Estimates, from a fitted model

For each compound: ML-estimated θ_D [kelvin]; ML-estimated shear modulus G [GPa]
Ce5Bi3Br 163 26.3
Ba3Nd2(AsS4)4 231 16.1
Mo0.5W1.5Te4 151 21.4
Lu3Ir4Sn4 227 55
CeNi2Sb 245 38.5
HfAg 259 57
Ho0.97Pr0.03 187 25.9
LaRhSb3 245 41.7
K3F7 230 8.1
K3Zr3Ge2O13 474 51
Ba3ZnPtO6 324 46.2
Cu(NiS)2 316 39.5
CMgCu4 333 53
Sm2Hf2O7 459 94
Ho4RuH6 334 50
Sr2Cu2Rh(TeO)2 201 29.1